# Surrogate-model predictions for real and hypothetical materials

At the ML-r2SCAN level, a-SiO2 with a crystalline Mo3Ti overlayer (remark: a learned potential made the glass) shows a work of adhesion W_ad for rigid separation of 2.15 J m⁻².

According to ML-r2SCAN, Hf5NbN4 [C2/m] has a heat of formation of -1.47 eV per atom.

At the ML-r2SCAN level, BaIn [R-3m] shows a compression modulus of 16.1 GPa.

At the ML-r2SCAN level, Ca7CdSi8O24 [C2/c] (at 300 K) shows a monoisotopic lattice thermal conductivity of 1.64 W/(m·K).